Learned estimates of DFT results for materials that may not exist (not simulated directly).

formula & space group & theory & B/G ratio \\
\hline
Zr6OsAu2 & No. 189 & ML-r2SCAN meta-GGA & 3.9 \\
La3Ag2Mg2Ge4 & No. 71 & ML-r2SCAN meta-GGA & 1.6 \\
K2Pd2Sn & No. 164 & ML-r2SCAN+rVV10 & 2.5 \\
PdPt3Si4 & No. 6 & ML-r2SCAN meta-GGA & 2.4 \\
YEr3Si6As2 & C2/m & ML-r2SCAN meta-GGA & 1.5 \\
Zr6RuZn5 & No. 71 & ML-r2SCAN meta-GGA & 2.4 \\
Y3Ni4In2 & C2/m & ML-r2SCAN meta-GGA & 2.8 \\
Ba2LiPd3Mg4 & No. 115 & ML-r2SCAN meta-GGA & 2.8 \\
LaCu6Ga2 & No. 123 & ML-r2SCAN meta-GGA & 2.8 \\
SrIrPdSi2 & No. 44 & ML-r2SCAN meta-GGA & 1.9 \\
BaPd2IrFe & No. 123 & ML-r2SCAN meta-GGA & 3.0 \\
ScBr3 & No. 193 & ML-r2SCAN+U+rVV10 & 1.8 \\
Sr6GeO8 & No. 225 & ML-r2SCAN meta-GGA & 1.7 \\
Rh6InTa3O18 & No. 1 & ML-r2SCAN meta-GGA & 2.4 \\
Zr3Pt4Sb4 & No. 121 & ML-r2SCAN meta-GGA & 2.3 \\
MgSc5 & No. 44 & ML-r2SCAN meta-GGA & 1.6 \\